Output of a DFT surrogate for known or invented materials (not calculations)

ML-r²SCAN run on Na4CaSi2Se6 (C2) finished: highest long-wavelength LO phonon frequency ωLO = 487 1/cm